{"formula": "PtPd3Ir3", "sg": "P-1", "xc": "ML-r²SCAN", "plasma frequency [eV]": 4.6}